* MgSb2Se4 (No. 62): ML-r²SCAN (remark: without LO-TO splitting) top zone-centre optical mode 272 cm^-1